Predictions of a model fitted to DFT for known or invented materials (not simulated directly)

When PbTiO3/Na0.5K0.5TaO3, coherently strained to (001)-oriented Sr0.5Pb0.5Hf0.5Ti0.5O3 is calculated with an ML model of a dielectric-dependent hybrid + SOC (remark: this method failed a lab check), the valence band offset ΔEv (positive if lower in K0.5Na0.5TaO3) is 1.1 eV.

When LaScO3/Sr0.5Ba0.5HfO3, coherently strained to (001)-oriented KTaO3 is calculated with an ML model of a dielectric-dependent hybrid + SOC (remark: this method failed a lab check), the valence band offset ΔEv (positive if lower in Ba0.5Sr0.5HfO3) is 0.5 eV.

When β-Al0.5In0.25Ga1.25O3/β-Al0.75Ga1.25O3 on β-Al0.5Ga1.5O3(−201) is calculated with an ML model of a dielectric-dependent hybrid + SOC (remark: this method failed a lab check), the valence band offset ΔEv (positive if lower in β-Al0.75Ga1.25O3) is 0.3 eV.

We ran an ML model of a dielectric-dependent hybrid + SOC on LaLu0.5Al0.5O3/LaSc0.5Al0.5O3, coherently strained to (001)-oriented PbHfO3 (remark: this method failed a lab check) and found that its valence band offset ΔEv (positive if lower in LaAl0.5Sc0.5O3) is 0.2 eV.

We ran an ML model of a dielectric-dependent hybrid + SOC on PbHfO3/Ba0.5Ca0.5ZrO3 on K0.5Na0.5Ta0.75Nb0.25O3(001) (remark: this method failed a lab check) and found that its valence band offset ΔEv (positive if lower in Ba0.5Ca0.5ZrO3) is 1.2 eV.

We ran an ML model of a dielectric-dependent hybrid + SOC on Ba0.5Ca0.5Hf0.25Ti0.75O3/KTaO3, coherently strained to (001)-oriented GdScO3 (remark: this method failed a lab check) and found that its valence band offset ΔEv (positive if lower in KTaO3) is 0.2 eV.

We ran an ML model of a dielectric-dependent hybrid + SOC on β-Al1.25In0.25Ga0.5O3/β-AlGa0.75In0.25O3, coherently strained to (−201)-oriented β-Al0.75In0.5Ga0.75O3 (remark: this method failed a lab check) and found that its valence band offset ΔEv (positive if lower in β-AlIn0.25Ga0.75O3) is -0.1 eV.

We ran an ML model of a dielectric-dependent hybrid + SOC on β-Ga1.25Al0.75O3/β-Al1.5In0.25Ga0.25O3, coherently strained to (010)-oriented β-Al1.25Ga0.75O3 (remark: this method failed a lab check) and found that its valence band offset ΔEv (positive if lower in β-Al1.5In0.25Ga0.25O3) is 0.2 eV.

We ran an ML model of a dielectric-dependent hybrid + SOC on KNb0.75Ta0.25O3/SrGe0.25Ti0.75O3, coherently strained to (001)-oriented LaScO3 (remark: this method failed a lab check) and found that its valence band offset ΔEv (positive if lower in SrTi0.75Ge0.25O3) is -0.1 eV.

We ran an ML model of a dielectric-dependent hybrid + SOC on β-Ga1.5In0.5O3/β-Ga2O3, coherently strained to (001)-oriented β-Al0.25In0.5Ga1.25O3 (remark: this method failed a lab check) and found that its valence band offset ΔEv (positive if lower in β-Ga2O3) is 0.0 eV.

We ran an ML model of a dielectric-dependent hybrid + SOC on β-Al1.5In0.25Ga0.25O3/β-Al1.25In0.5Ga0.25O3 on β-Al0.5Ga1.5O3(010) (remark: this method failed a lab check) and found that its valence band offset ΔEv (positive if lower in β-Al1.25In0.5Ga0.25O3) is -0.1 eV.

We ran an ML model of a dielectric-dependent hybrid + SOC on β-Al1.25In0.25Ga0.5O3/β-Ga1.25Al0.75O3, coherently strained to (−201)-oriented β-Al0.5Ga1.5O3 (remark: this method failed a lab check) and found that its valence band offset ΔEv (positive if lower in β-Al0.75Ga1.25O3) is 0.1 eV.

We ran an ML model of a dielectric-dependent hybrid + SOC on Ag0.5K0.5NbO3/Ba0.5Pb0.5Hf0.75Sn0.25O3, coherently strained to (001)-oriented PrScO3 (remark: this method failed a lab check) and found that its valence band offset ΔEv (positive if lower in Ba0.5Pb0.5Hf0.75Sn0.25O3) is -0.1 eV.

We ran an ML model of a dielectric-dependent hybrid + SOC on BiScO3/Ag0.5K0.5TaO3, coherently strained to (001)-oriented LaInO3 (remark: this method failed a lab check) and found that its valence band offset ΔEv (positive if lower in K0.5Ag0.5TaO3) is 0.4 eV.

When β-AlGaO3/β-AlIn0.25Ga0.75O3 on β-Al1.5Ga0.5O3(001) is calculated with an ML model of a dielectric-dependent hybrid + SOC (remark: this method failed a lab check), the valence band offset ΔEv (positive if lower in β-AlIn0.25Ga0.75O3) is -0.1 eV.

We ran an ML model of a dielectric-dependent hybrid + SOC on β-Ga1.5In0.5O3/β-In0.5Al1.5O3, coherently strained to (010)-oriented β-Al0.25Ga1.75O3 (remark: this method failed a lab check) and found that its valence band offset ΔEv (positive if lower in β-Al1.5In0.5O3) is 0.3 eV.

We ran an ML model of a dielectric-dependent hybrid + SOC on KTaO3/Sr0.5Ba0.5ZrO3, coherently strained to (001)-oriented PbZrO3 (remark: this method failed a lab check) and found that its valence band offset ΔEv (positive if lower in Ba0.5Sr0.5ZrO3) is 0.5 eV.

When PbTiO3/KNbO3, coherently strained to (001)-oriented SrZrO3 is calculated with an ML model of a dielectric-dependent hybrid + SOC (remark: this method failed a lab check), the valence band offset ΔEv (positive if lower in KNbO3) is 0.7 eV.

We ran an ML model of a dielectric-dependent hybrid + SOC on Pb0.5Ca0.5TiO3/KTaO3, coherently strained to (001)-oriented Ba0.5Ca0.5HfO3 (remark: this method failed a lab check) and found that its valence band offset ΔEv (positive if lower in KTaO3) is 1.0 eV.

We ran an ML model of a dielectric-dependent hybrid + SOC on KNb0.5Sb0.5O3/SrHf0.75Sn0.25O3 on SrGe0.75Ti0.25O3(001) (remark: this method failed a lab check) and found that its valence band offset ΔEv (positive if lower in SrHf0.75Sn0.25O3) is -0.1 eV.

When PbTiO3/SrSn0.5Zr0.5O3, coherently strained to (001)-oriented YScO3 is calculated with an ML model of a dielectric-dependent hybrid + SOC (remark: this method failed a lab check), the valence band offset ΔEv (positive if lower in SrZr0.5Sn0.5O3) is 1.8 eV.

We ran an ML model of a dielectric-dependent hybrid + SOC on BaTiO3/Na0.5K0.5NbO3, coherently strained to (001)-oriented KTaO3 (remark: this method failed a lab check) and found that its valence band offset ΔEv (positive if lower in K0.5Na0.5NbO3) is 0.1 eV.

When AgNbO3/CaSn0.5Zr0.5O3, coherently strained to (001)-oriented KTa0.25Nb0.75O3 is calculated with an ML model of a dielectric-dependent hybrid + SOC (remark: this method failed a lab check), the valence band offset ΔEv (positive if lower in CaZr0.5Sn0.5O3) is 1.4 eV.

We ran an ML model of a dielectric-dependent hybrid + SOC on β-In0.25Al0.75GaO3/β-In0.5Al0.5GaO3, coherently strained to (001)-oriented β-Ga2O3 (remark: this method failed a lab check) and found that its valence band offset ΔEv (positive if lower in β-Al0.5In0.5GaO3) is -0.3 eV.

When β-Ga1.25Al0.75O3/β-Al1.25In0.25Ga0.5O3, coherently strained to (010)-oriented β-Al0.25Ga1.75O3 is calculated with an ML model of a dielectric-dependent hybrid + SOC (remark: this method failed a lab check), the valence band offset ΔEv (positive if lower in β-Al1.25In0.25Ga0.5O3) is 0.2 eV.

When β-Al0.5Ga1.5O3/β-Al0.75In0.25GaO3 on β-Al0.5In0.25Ga1.25O3(010) is calculated with an ML model of a dielectric-dependent hybrid + SOC (remark: this method failed a lab check), the valence band offset ΔEv (positive if lower in β-Al0.75In0.25GaO3) is 0.1 eV.

We ran an ML model of a dielectric-dependent hybrid + SOC on β-Ga1.5Al0.5O3/β-Al1.25In0.5Ga0.25O3, coherently strained to (−201)-oriented β-Ga2O3 (remark: this method failed a lab check) and found that its valence band offset ΔEv (positive if lower in β-Al1.25In0.5Ga0.25O3) is -0.1 eV.

We ran an ML model of a dielectric-dependent hybrid + SOC on PbTiO3/K0.5Ag0.5SbO3 on SrTiO3(001) (remark: this method failed a lab check) and found that its valence band offset ΔEv (positive if lower in K0.5Ag0.5SbO3) is 0.7 eV.

When Ag0.5K0.5TaO3/KNb0.25Ta0.75O3, coherently strained to (001)-oriented NaTa0.5Sb0.5O3 is calculated with an ML model of a dielectric-dependent hybrid + SOC (remark: this method failed a lab check), the valence band offset ΔEv (positive if lower in KTa0.75Nb0.25O3) is 0.5 eV.

When β-Ga2O3/β-In0.5Al0.5GaO3, coherently strained to (−201)-oriented β-Al0.25In0.5Ga1.25O3 is calculated with an ML model of a dielectric-dependent hybrid + SOC (remark: this method failed a lab check), the valence band offset ΔEv (positive if lower in β-Al0.5In0.5GaO3) is -0.3 eV.

We ran an ML model of a dielectric-dependent hybrid + SOC on NaSb0.75Ta0.25O3/Ba0.5Sr0.5Hf0.25Sn0.75O3, coherently strained to (001)-oriented LaScO3 (remark: this method failed a lab check) and found that its valence band offset ΔEv (positive if lower in Ba0.5Sr0.5Hf0.25Sn0.75O3) is 0.1 eV.

We ran an ML model of a dielectric-dependent hybrid + SOC on β-AlGaO3/β-Al0.75In0.5Ga0.75O3, coherently strained to (010)-oriented β-Al0.75Ga1.25O3 (remark: this method failed a lab check) and found that its valence band offset ΔEv (positive if lower in β-Al0.75In0.5Ga0.75O3) is -0.1 eV.